## tetragonal Rb10Se4S (I4/m), S_i defect
an ML model of the study of a defect (r2SCAN+rVV10, against HSE06's band edges) results
remark: further charges may be stable
ΔHf of the defect at EF = E_VBM + Eg/2 in its most favorable growth limit: 0.66 eV

## LiSbF6 (R-3), S on F's site, in the growth that favours it most
ML-r2SCAN with HSE06 band edges results
remark: further charges may be stable
formation energy with the Fermi level at midgap: 2.35 eV